Estimates, from a fitted model

Columns: ML-estimated static dielectric constant; ML-estimated bulk modulus B [gigapascals]; ML-estimated Debye temperature [kelvins]; ML-estimated melting point [K]
Ge₀.₄Sn₀.₆O₂, 13.3 220 610 1795
DyFe₃H₄O₇, 15.0 100 440 1184
AgSi₂(PO₄)₃, 6.1 90 550 1124
B₄RuCO₁₀, 5.5 55 500 1051
HgGeTa₂O₈, 24.6 170 360 1517
RbCrP₄O₁₂, 5.5 42 440 1250
AgSb₀.₅₈Nb₀.₄₂O₃, 43.2 130 380 1398
AgBiMoSO₈, 21.0 61 270 947
Mg₀.₉₇₅Al₀.₀₁₆Si₀.₉₂O₃.₀₈₁, 7.5 170 870 1785
Ba2InNb0.97Te0.03Mo0.02O6.06, 31.2 150 450 2235
C(SnO₂)₂, 10.7 25 230 774
Co2B2PbO6, 10.7 90 370 1381
Cd(BiSe2)2, 61 46 170 1040
Mg0.25Ba0.75Ti2O5, 35.3 130 500 1818
YbGdSe₃, 19.3 67 210 1692
Mg7V4Sb2O20, 11.3 130 580 1736